the ZnS(100) [F-43m]/BaCu<sub>2</sub>O<sub>2</sub>(001) [I4<sub>1</sub>/amd] interface, coincidence cell 2 was studied in ML-r2SCAN+rVV10 (remark: this method failed a lab check), where its work of separation equals 1.46 J/m².

Within ML-r2SCAN+rVV10, the ScAl<sub>3</sub>(100) [Pm-3m]/PbTe(111) [Fm-3m] interface (remark: this method failed a lab check) is found to have a work of separation of 0.89 J/m².

the Pb(100) [Fm-3m]/Pb<sub>2</sub>ZrTiO<sub>6</sub>(110) [I4mm] [perovskite (100)] interface was studied in ML-r2SCAN+rVV10 (remark: this method failed a lab check), where its work of separation equals 0.62 J/m².

the SrIn<sub>2</sub>O<sub>4</sub>(001) [Pnma]/Tl(0001) [P6<sub>3</sub>/mmc] interface was studied in ML-r2SCAN+rVV10 (remark: this method failed a lab check), where its work of separation equals 0.88 J/m².

the Cs(110) [Im-3m]/Ga<sub>2</sub>AsP(100) [P-4m2] [zincblende (110)] interface was studied in ML-r2SCAN+rVV10 (remark: this method failed a lab check), where its work of separation equals 0.75 J/m².

P63/mcm Nb5N6(10-10) on I-42d CaGeN2(100) was studied in ML-r2SCAN+rVV10 (remark: this method failed a lab check), where its work of separation equals 3.53 J/m².

Within ML-r2SCAN+rVV10, the Sc<sub>2</sub>C(01-11) [P-3m1]/MoTe<sub>2</sub>(0001) [P6<sub>3</sub>/mmc] interface (remark: this method failed a lab check) is found to have a work of separation of 0.93 J/m².

P21 HfZrO4(001) [ferroelectric hafnia (100)] on P63mc CdS(10-10) was studied in ML-r2SCAN+rVV10 (remark: this method failed a lab check), where its work of separation equals 0.68 J/m².

Within ML-r2SCAN+rVV10, the ScS(100) [Fm-3m]/AlGaN<sub>2</sub>(100) [Pmc2<sub>1</sub>] [wurtzite (11-20)] interface (remark: this method failed a lab check) is found to have a work of separation of 1.63 J/m².

Within ML-r2SCAN+rVV10, the SrMg<sub>2</sub>As<sub>2</sub>(10-11) [P-3m1]/CdS(100) [F-43m] interface (remark: this method failed a lab check) is found to have a work of separation of 0.92 J/m².

P-3m1 CaMg2Bi2(0001) on P63mc ZnO(10-10) was studied in ML-r2SCAN+rVV10 (remark: this method failed a lab check), where its work of separation equals 1.44 J/m².

Within ML-r2SCAN+rVV10, the Cu<sub>3</sub>Al(021) [Pmmn]/LaCuOSe(100) [P4/nmm] interface (remark: this method failed a lab check) is found to have a work of separation of 1.23 J/m².